# Approximate values from a learned model for known or invented materials (not calculations)

ML-r2SCAN gives triclinic CaGeMgP4Sn in P-1, No. 2 a compression modulus of 55 GPa.
ML-r2SCAN gives rhombohedral Co3Dy2Fe in R-3m, No. 166 a formation energy per atom of -0.12 eV/atom.
ML-r2SCAN gives tetragonal MnMoTi2 in P4/mmm, No. 123 a compression modulus of 122 GPa.
ML-r2SCAN+rVV10 predicts that InGaP2 (112) [P-4m2] [zincblende (110)] grown on tetrairon nitride (100) [Pm-3m] (remark: this method failed a lab check) has an interfacial work of separation of 2.55 J/m^2.
ML-r2SCAN predicts that monoclinic Li2O4PdPt in P2/m, No. 10 has an average electron effective mass of 1.15 mₑ.
ML-r2SCAN gives LaOs2 on SiGe(110) an energy per unit interface area of -0.89 J/m^2.
ML-r2SCAN gives the interchange of one Cs atom and one C atom in cubic Ba2C3Cs2O9 in I2_13, No. 199 (charge: 0) a site-exchange energy for two neighboring atoms of 4.72 eV.
ML-r2SCAN predicts that ScRh3 on Ge(110) has an energy per unit interface area of -0.46 J/m^2.
ML-r2SCAN gives a-Ni40Zr14B15H31 (at.%, density 2.708 g/cm³) (remark: a learned potential made the glass) a static relative permittivity of 16.5.
ML-r2SCAN+U predicts that monoclinic CoNbO6Sn in C2, No. 5 has an effective mass of holes of 3.7 mₑ.
ML-r2SCAN predicts that tetragonal Fe6Mo8P3Si15Ti4 in I4/mmm, No. 139 has a formation energy per atom of -0.56 eV/atom.
ML-r2SCAN gives a neutral v_O center in columbite nickel niobate (oxygen-rich environment) a formation energy E_f of 5.45 eV.
ML-r2SCAN gives the (010) surface of La3Ni2Ag3In in Amm2 an E_surf of 1.00 J/m^2.
ML-r2SCAN predicts that orthorhombic TaOF3 (tantalum oxytrifluoride) in P2_12_12_1, No. 19 has a compression modulus of 36.7 GPa.
ML-TASK gives TaRhSi in F-43m an estimated band gap E_g of 1.26 eV.
ML-r2SCAN predicts that the (011) face of monoclinic CrS6ScY2 in P2_1/c, No. 14 has an E_surf of 0.82 J/m^2.